| Crystal | Symmetry | System | Method | Remark | Result |
|---|---|---|---|---|---|
| Ru | P63/mmc | dilute Sc solute | ML-DFT-r2SCAN | - | heat of solution with respect to the pure elemental solute -0.11 eV |
| Rb<sub>3</sub>BiS<sub>3</sub> | #198 | - | ML-r2SCAN and r2SCAN+rVV10 | - | electronic contribution to the dielectric constant 3.74 |
| ZnPtS<sub>2</sub> | #131 | V<sub>Zn</sub><sup>0</sup>, Zn-rich growth conditions | ML-r2SCAN+rVV10 | - | E<sub>form</sub> 2.98 eV |
| La<sub>24</sub>Pd<sub>10</sub>Ru<sub>3</sub>Au<sub>5</sub> | #65 | - | ML-DFT-r2SCAN | - | K<sub>0</sub> 54 GPa |
| Y3RhO6 | R-3 | N on O's site | ML-r2SCAN with HSE06 band edges | further charges may be stable | acceptor ionization energy (0/-1) 1.49 eV |
| Sr<sub>2</sub>GeO<sub>3</sub> | #61 | paired Sr-on-Ge and Ge-on-Sr antisites, charge: 0 | ML-DFT-r2SCAN | - | site-exchange energy for two neighboring atoms 3.25 eV |
| K3RbTe2S8 | P21/c | Rb vacancy | ML-r2SCAN with HSE06 band edges | further charges may be stable | acceptor ionization energy (0/-1) 0.67 eV |
| CdHgS2 | C2/c | - | ML-r2SCAN+rVV10 | - | K<sub>0</sub> 38.7 GPa |
| GaHfNbO6 | I-4 | - | ML-DFT-HSE06 | - | electronic contribution to the dielectric constant 4.74 |
| Ta<sub>4</sub>Nb<sub>2</sub>CuS<sub>14</sub> | #139 | - | ML-DFT-HSE06 | - | estimated band gap 0.00 eV |
| Zr<sub>12</sub>Hg<sub>2</sub>Bi<sub>2</sub>Sb<sub>11</sub> | #71 | - | ML-r2SCAN+rVV10 | - | formation energy -0.69 eV atom⁻¹ |
| Co3Sn12Br3N14O5 | P31m | - | ML-DFT-r2SCAN | - | unscreened plasma frequency 0.78 eV |
| Pd<sub>2</sub>As/GaP(001) Schottky contact | - | - | ML-DFT-r2SCAN | - | interfacial energy γ 0.62 J/m2 |
| Ag3Ni2AsO6 | Immm | - | ML-DFT-r2SCAN | - | estimated band gap 0.38 eV |
| I4/mmm Rb2HgO2(001) on P4mm BaTiO3(110), fit 3 | - | - | ML-r2SCAN+rVV10 with HSE06 band edges | - | valence-band edge of the film above that of the substrate 1.74 eV |
| C<sub>8</sub>H<sub>3</sub>BrS<sub>3</sub> | #14 | - | ML-r2SCAN+rVV10 | - | CBM effective mass 4.0 mₑ |